{"formula": "Rh2Sb/InAlAs2 (110) stack", "xc": "ML-r2SCAN meta-GGA", "specific interfacial energy [J/m^2]": 0.4}
{"formula": "ErPt3/6H-SiC (0001) stack", "xc": "ML-r2SCAN with HSE06 band edges", "remark": "this method failed a lab check; 4f levels left out", "φ_Bn [eV]": 1.3}
{"formula": "ZnRu3La2", "sg": "#166", "xc": "ML-r2SCAN meta-GGA", "ρ(300 K) [μΩ cm]": 56}
{"formula": "MnW7", "sg": "Im-3m", "case": "Mn and W on each other's sites, charge: 0", "xc": "ML-r2SCAN meta-GGA", "swap energy ΔE_swap for two nearby atoms [eV]": 0.4}
{"formula": "SnBe2PbAg4S8", "sg": "#81", "case": "neutral vacancy on the Ag sublattice (VAg), Ag-rich conditions", "xc": "ML-r2SCAN+rVV10", "formation energy [eV]": 1.0}
{"formula": "TiPt2", "sg": "Immm", "xc": "ML-r2SCAN meta-GGA", "estimated electronic band gap [eV]": 0.0}
{"formula": "Zn8Sc3Y", "sg": "#156", "xc": "ML-r2SCAN meta-GGA", "enthalpy of formation [eV per atom]": -0.4}
{"formula": "C11H7ClFN3O", "sg": "P-1", "case": "interstitial Cl", "xc": "ML-HSE06 hybrid DFT", "remark": "further charges may be stable", "(0/1-) thermodynamic transition level above the valence band edge [eV]": 2.2}
{"formula": "TiSc2N3", "sg": "#139", "xc": "ML-r2SCAN+rVV10", "enthalpy of formation [eV per atom]": -2.2}
{"formula": "KAg3Au2", "sg": "P6/mmm", "xc": "ML-r2SCAN meta-GGA", "bulk modulus [GPa]": 71}
{"formula": "La3CeRb4S8", "sg": "#166", "xc": "ML-HSE06 hybrid DFT", "estimated electronic band gap [eV]": 3.1}
{"formula": "Zr2MgSi2", "sg": "#12", "xc": "ML-r2SCAN meta-GGA", "estimated electronic band gap [eV]": 0.0}
{"formula": "GeC", "sg": "#173", "case": "(10-10) face", "xc": "ML-r2SCAN meta-GGA", "ionization potential [eV]": 5.2}
{"formula": "MgCs2Br4", "sg": "#139", "case": "vacancy on the Br sublattice (VBr)", "xc": "ML-DD-RSH-CAM", "remark": "further charges may be stable", "(1+/0) thermodynamic transition level above the valence band edge [eV]": 5.1}
{"formula": "ThSiO4", "sg": "#72", "xc": "ML-r2SCAN meta-GGA", "hole effective mass [m0]": 2.0}
{"formula": "AlSmSrO4", "sg": "#107", "xc": "ML-r2SCAN meta-GGA", "direction-averaged phonon thermal conductivity of the isotopically pure crystal at 300 K from the Boltzmann transport equation with r2SCAN [W/mK]": 8}
{"formula": "Mo2Fe3CrZnHo", "sg": "#12", "case": "(11-1) face", "xc": "an ML model of the study of adsorption in HSE06+D4 (starting from r2SCAN's structures)", "adsorption energy ΔE_S calculated with HSE06+D4 [eV]": -3.3}
{"formula": "amorphous As43Te42Se15", "xc": "ML-HSE06 hybrid DFT", "remark": "a learned potential made the glass", "estimated E_g (without band tails) [eV]": 1.5}
{"formula": "ordered Mg0.5Cd0.5Se", "sg": "#115", "case": "As substituting for Se (AsSe), Δμ at the growth limit of lowest defect ΔH_f", "xc": "ML-r2SCAN+rVV10 with HSE06 band edges", "remark": "further charges may be stable", "defect formation enthalpy with the Fermi energy at midgap [eV]": 1.3}
{"formula": "RbPt4Si4", "sg": "I4/m", "xc": "ML-r2SCAN meta-GGA", "ρ(300 K) [μΩ cm]": 41}
{"formula": "P6Pb2Se6S5", "sg": "#119", "xc": "ML-r2SCAN+rVV10", "estimated electronic band gap [eV]": 2.0}
{"formula": "R-3m Ti5Al2C3(0001) on R-3c CaCO3(0001)", "xc": "ML-r2SCAN+rVV10", "remark": "this method failed a lab check", "work of separation per unit area [J/m^2]": 2.2}
{"formula": "Sn2Pt3Ga", "sg": "#191", "case": "neutral vacancy on the Pt sublattice (VPt), Pt-rich conditions", "xc": "ML-r2SCAN meta-GGA", "formation energy [eV]": 1.4}
{"formula": "MgTe (10-10) [P6_3mc]/B6As (10-11) [R-3m] heterojunction, lattice match 3", "xc": "ML-r2SCAN+rVV10 with HSE06 band edges", "valence band step from B6As to MgTe [eV]": 0.2}